# Properties predicted by machine learning (not calculations)

formula  space group  method  result
Ga₂Ge₂O₇  C2/m, #12  an ML model of a calculation of effective masses (r2SCAN on HSE06's structure, without spin-orbit coupling)  average hole effective mass 3.5 m_e
TiBiAgO₄  P2/c, #13  ML-r2SCAN+rVV10, without spin-orbit coupling, averaged at 300 K, over all directions  average hole effective mass 2.57 m_e
RaSe₂O₅  P2₁/c, #14  ML-r2SCAN  hole mass 6.4 m_e
PdBa₄P₂  I-42d, #122  ML-r2SCAN+rVV10  hole mass 0.88 m_e